Learned estimates of DFT results for real and hypothetical materials

crystal; space group; theory; bare plasma frequency ω_pl [eV]
Ta4InGeC2; P-6m2, hexagonal; ML-r2SCAN; 4.5